Rough figures, taken from calculations and perturbed at random.

For a system consisting of the interface of InAs grown on (001) GaSb, the approximate HSE hole barrier from InAs into GaSb is -0.3 eV.
The table lists the approximate PBE0 transition level ε(+4/+3) measured from the VBM for a pair made of silicon substituting for scandium and silicon substituting for scandium (Si_{Sc}–Si_{Sc}) in cubic scandium oxide (Ia-3, no. 206) (remark: the host may rearrange around Si_Sc–Si_Sc(+4)) as about 0.6 eV.
The approximate HSE transition level ε(+2/0) measured down from the CBM for a pair made of nitrogen substituting for oxygen and nitrogen substituting for oxygen (N_{O}–N_{O}) in rutile tin dioxide (P42/mnm, no. 136) is 0.17 eV.
The short answer is that the approximate r²SCAN upper bound on the 3D migration barrier for diffusion of interstitial hafnium in wurtzite beryllium oxide (+2 charge state) is 2.28 eV.
